# Properties predicted by machine learning for possibly hypothetical materials (not calculations)

[ML-r²SCAN+rVV10] MoO2(−101) with an AgMg(110) overlayer (remark: this method failed a lab check): ideal work of separation (W_sep) = 1.5 J/m^2